Properties predicted by machine learning for known or invented materials.

With ML-r2SCAN, we obtain for ThZrF8 (space group P21/c) a hole effective mass m<sub>p</sub>* of 15 mₑ.
With ML-r²SCAN, quasi-harmonic to first order, we obtain for TiV2C2 (space group R-3m) a r²SCAN orientation-averaged coefficient of linear thermal expansion at room temperature of 5 ×10⁻⁶ K⁻¹.
Calculations on the 1L-Bi<sub>2</sub>Se<sub>3</sub>/antimony(01-12) interface with ML-r²SCAN+rVV10 yield an unrelaxed separation energy per unit area of 0.3 J m-2.
Calculations on a Cl<sub>S</sub> center in orthorhombic perovskite CaHfS<sub>3</sub> with ML-HSE06 (remark: further charges may be stable) yield a (+/0) thermodynamic transition level above the valence band edge of 2.4 eV.
Calculations on bilayer LaAgP2Te6 with ML-r²SCAN+rVV10 (remark: this method failed a lab check) yield an interfacial work of separation of 0.29 J m-2.
With ML-r2SCAN, we obtain for a Ti<sub>5</sub>Sn<sub>3</sub> contact to germanium(111) an interface energy E<sub>int</sub> of 0.0 J m-2.
Calculations on Ba3Bi2WO9 (space group P-3c1) with ML-r2SCAN yield a total (electronic + ionic) dielectric constant of 77.
Calculations on YCrGeO<sub>5</sub> (space group Pbam) with ML-r²SCAN+U yield a CBM effective mass of 1.3 mₑ.
With ML-r²SCAN+U, we obtain for CoNaO8S2 (space group No. 12) an estimated bandgap energy of 1.0 eV.
Calculations on the InAs<sub>0.875</sub>P<sub>0.125</sub>–Zn<sub>0.75</sub>Cd<sub>0.25</sub>S<sub>0.8125</sub>Te<sub>0.1875</sub> heterointerface, coherently strained to (110)-oriented GaAs with ML-HSE06 + SOC (remark: this method failed a lab check) yield a valence band offset (InAs<sub>0.875</sub>P<sub>0.125</sub> relative to Zn<sub>0.75</sub>Cd<sub>0.25</sub>S<sub>0.8125</sub>Te<sub>0.1875</sub>) of 1.2 eV.
With ML-r²SCAN+rVV10 with HSE06 band edges, we obtain for the 1L-PbI<sub>2</sub>/nickel ditelluride interface (remark: this method failed a lab check) an electron barrier height of 0.4 eV.
Calculations on interstitial Rh in CaRh2Se4 (space group Pnma) with ML-HSE06 (remark: further charges may be stable) yield a (0/-) thermodynamic transition level above the valence band edge of 0.8 eV.
With ML-r²SCAN+rVV10, we obtain for CuPd(110) on MoB2(01−12) (rhombohedral MoB2 structure) (remark: this method failed a lab check) an ideal work of separation (W<sub>sep</sub>) of 3.5 J m-2.
With ML-r²SCAN+rVV10, we obtain for ordered K<sub>1.5</sub>Na<sub>0.5</sub>AgAs (space group P4mm) a heat of formation of -0.5 eV per atom.
With ML-r2SCAN, we obtain for the a-SiO<sub>2</sub>/BiNb interface (remark: a learned potential made the glass) an unrelaxed interfacial separation energy per unit area of 0.0 J m-2.
With ML-r²SCAN, quasi-harmonic to first order, we obtain for Sr4Cl6O19 (space group I23) a r²SCAN orientation-averaged coefficient of linear thermal expansion at room temperature of 24 ×10⁻⁶ K⁻¹.